Estimates for ideal, clean interfaces

rhombohedral RbSmS2(10-14) on a rhombohedral NiCl2(0001) substrate
functional: ML-r2SCAN+rVV10
work of separation W_sep: 0.3 J/m²

P63/mmc PdTe(10-11) on Pm-3m Pd3Sn(100)
functional: ML-r2SCAN+rVV10
work of separation W_sep: 2.3 J/m²

hexagonal VB2(10-11) on a cubic PaIr3(100) substrate
functional: ML-r2SCAN+rVV10
work of separation W_sep: 4.3 J/m²

hexagonal Ti(10-10) on a cubic HoHg(100) substrate
functional: ML-r2SCAN+rVV10
work of separation W_sep: 3.1 J/m²